Neural-network predictions for real and hypothetical materials

Calculations on BaSc2Ge3O10 (space group P21/m, No. 11) with ML-DFT-r2SCAN yield a bulk elastic modulus of 99 GPa.